Task: estimate the ML-r²SCAN result for the crystalline IrNi–a-SiO₂ interface (remark: a learned potential made the glass).
Answer: work of separation W_sep without relaxation 0.61 J/m^2

Q: What does an ML model of a dielectric-dependent hybrid + SOC give for the junction between BaTiO₃ and SrZr₀.₅Sn₀.₅O₃, pseudomorphic on LaScO₃(001) (remark: this method failed a lab check)?
A: The valence band offset ΔEv (positive if lower in SrZr₀.₅Sn₀.₅O₃) is 1.04 eV.

Task: estimate the ML-HSE result for tetragonal Al1 Cd1 Rh2 Sr2 Zn4 (space group P4/mmm).
Answer: predicted bandgap 0.00 eV

Q: What does ML-r2SCAN+rVV10 give for amorphous Hf82Al14N4 oxide (remark: a learned potential made the glass)?
A: The formation energy E_f is -3.63 eV atom⁻¹.